Estimated by a model fitted to DFT

Compound	Theory	Remark	Result
Fm-3m HgPo(100) covered by Fm-3m YP(100)	estimated r²SCAN+rVV10	-	work of separation per unit area 0.89 J m⁻²
Fm-3m ZrB12(110) covered by Fm-3m Au(110)	estimated r²SCAN+rVV10	-	work of separation per unit area 3.15 J m⁻²
Pnnm Ti2Se(100) covered by P4/mbm Mo3B2(100)	estimated r²SCAN+rVV10	-	work of separation per unit area 4.12 J m⁻²
I4/mmm Mn2Au(001) on I4/mmm Ca4Sb2O(001)	estimated r²SCAN+rVV10	this method failed a lab check: work of separation	work of separation per unit area 1.33 J m⁻²
Pm-3m BaSnO3(100) on Cmc21 BaZnF4(010)	estimated r²SCAN+rVV10	-	work of separation per unit area 1.02 J m⁻²
F-43m ScAuSn(100) covered by Fm-3m Ca(100)	estimated r²SCAN+rVV10	this method failed a lab check: work of separation	work of separation per unit area 1.84 J m⁻²
P4/mmm MnGa(001) covered by C2/c Cu6Sn5(001)	estimated r²SCAN+rVV10	-	work of separation per unit area 2.79 J m⁻²
Fm-3m KI(110) on I-42d AgGaSe2(110)	estimated r²SCAN+rVV10	-	work of separation per unit area 0.26 J m⁻²
Pm-3m SrHg(111) on R-3m PdCoO2(01-12)	estimated r²SCAN+rVV10	-	work of separation per unit area 2.09 J m⁻²
Fm-3m CrN(100) covered by P6/mmm SrAg5(10-10)	estimated r²SCAN+rVV10	this method failed a lab check: work of separation	work of separation per unit area 1.35 J m⁻²
P63/mmc MnSb(10-10) on P6222 NbSi2(10-10)	estimated r²SCAN+rVV10	-	work of separation per unit area 2.1 J m⁻²
Zn(0001) on Ga-ended Ti2GaC(0001) (211 MAX structure)	estimated r²SCAN+rVV10	this method has passed no lab check, and failed one on pairs that react	interface separation energy 1.72 J m⁻²
Pm-3m LaPd3(111) covered by P4/mbm Hf3Si2(100)	estimated r²SCAN+rVV10	-	work of separation per unit area 3.31 J m⁻²
Cmcm Pd3S(001) on P4/nmm HfSiS(001)	estimated r²SCAN+rVV10	-	work of separation per unit area 1.21 J m⁻²
I-43d Cu15Si4(100) covered by P-62m Pd2Si(10-10)	estimated r²SCAN+rVV10	-	work of separation per unit area 2.9 J m⁻²
Cr(110)–LaScO3(010) interface	estimated r²SCAN+rVV10	this method failed a lab check: a work of adhesion's change between two substrates	interface separation energy 1.74 J m⁻²
I4/mmm NbGa3(101) on Pm-3m ZrRh3(100)	estimated r²SCAN+rVV10	-	work of separation per unit area 4.25 J m⁻²
R-3m PtCoO2(01-12) covered by Pm-3m YbHg(100)	estimated r²SCAN+rVV10	-	work of separation per unit area 3.04 J m⁻²
Fm-3m CsF(100) covered by I4/mmm Sr3Ti2O7(001)	estimated r²SCAN+rVV10	-	work of separation per unit area 0.31 J m⁻²
P4_12_12 SiO2(101) covered by P-3m1 MgBe2N2(0001)	estimated r²SCAN+rVV10	-	work of separation per unit area 2.05 J m⁻²
Cmc2_1 WP2(111) covered by I4/mmm In(001)	estimated r²SCAN+rVV10	-	work of separation per unit area 1.66 J m⁻²
Pnma TiB(001) on Fd-3m HfW2(110)	estimated r²SCAN+rVV10	-	work of separation per unit area 5.14 J m⁻²
P4_2/mmc PtS(101) covered by I4/mcm Mo5Si3(100)	estimated r²SCAN+rVV10	this method failed a lab check: work of separation	work of separation per unit area 2.62 J m⁻²
R-3m RbTmO2(10-11) covered by Pm-3m ScPt(111)	estimated r²SCAN+rVV10	this method failed a lab check: work of separation	work of separation per unit area 1.43 J m⁻²
Fm-3m CoSi2(110) on Pnma LaGaO3(001)	estimated r²SCAN+rVV10	this method failed a lab check: work of separation	work of separation per unit area 1.83 J m⁻²
R-3m CdCl2(0001) covered by Pnma GeSe(100)	estimated r²SCAN+rVV10	-	work of separation per unit area 0.24 J m⁻²
R-3m NaInS2(10-14) covered by I4_1md NbAs(001)	estimated r²SCAN+rVV10	this method failed a lab check: work of separation	work of separation per unit area 2.24 J m⁻²
P42/mnm RuO2(100) on R-3m Sb(0001)	estimated r²SCAN+rVV10	-	work of separation per unit area 0.62 J m⁻²
Cmmm Ta5B6(010) covered by Cmcm BaPd(010)	estimated r²SCAN+rVV10	-	work of separation per unit area 1.95 J m⁻²
R-3m KLaTe2(10-14) covered by Fm-3m CdO(100)	estimated r²SCAN+rVV10	-	work of separation per unit area 0.77 J m⁻²
P6/mmm ScB2(11-20) covered by Pm-3m TmMg(100)	estimated r²SCAN+rVV10	-	work of separation per unit area 3.22 J m⁻²
Ba(110)–ZrO2-ended BaZrO3(001) interface	estimated r²SCAN+rVV10	this method failed a lab check: a work of adhesion's change between two substrates	interface separation energy 1.25 J m⁻²